Estimates, from a fitted model

Columns: ML-estimated fundamental gap [eV]; ML-estimated Debye temperature [K]
BaCdSiO4 = 4.46, 345
thallium neodymium oxide Tl2NdO3 = 2.17, 195
Zr0.58Ti0.42S3 = 1.44, 313
CdAl0.1Ga0.9AsS = 1.77, 269
zinc magnesium aluminum oxide Zn0.2Mg0.8Al2O4 = 7.53, 854
lutetium zirconium nitride Lu2Zr3N6 = 1.82, 492
cesium potassium fluoride Cs0.5K0.5F = 10.03, 230
EuPrAgS3 (Pnma) = 1.81, 245
Sr3ZnNb1.96Ta0.04O9 = 3.84, 400
Mo0.19W0.81S2 = 2.09, 271
triclinic GaTlCCl4O (#2) = 4.52, 137
CaMg1.7Zn0.3N2 = 2.93, 600
AsF3 = 6.23, 186
thallium zinc telluride Tl2Zn3Te4 = 1.39, 153
InSb0.04As0.96 = 0.36, 244
NaSc(ClO3)4 = 6.53, 286
Sm(InS2)3 = 1.11, 270
NaTiAsO4 = 3.10, 403
zinc manganese oxide Zn0.16Mn2.84O4 = 2.26, 493
Ba3F3BiSe3 = 1.58, 221
iron lanthanum oxide Fe1.4La0.6O3 = 2.09, 440
Rb3Sb2Pb3I3Br12 = 2.57, 112
strontium beryllium arsenide SrBe2As2 = 1.36, 393
K2DyCu3Te4 = 1.18, 179
Li2GePbSe4 = 1.67, 199
GeIn4Te4 = 0.84, 168
silver barium praseodymium sulfide AgBaPrS3 = 2.45, 248
lead barium sulfide Pb0.9Ba0.1S = 0.93, 197
niobium silver selenide NbAgSe3 = 0.54, 233
CsInZr2S6 = 2.10, 209
Cr4GeS7 = 1.03, 372
Rb0.8Cs0.2Cd4Ga5S12 = 2.99, 241